Estimated by a model fitted to DFT

| formula | case | method | binding energy (positive if they attract) (between neutral defects) [eV] |
|---|---|---|---|
| m-hafnium oxide | (Cr_i + Zr_Hf) complex | surrogate HSE06 | 0.1 |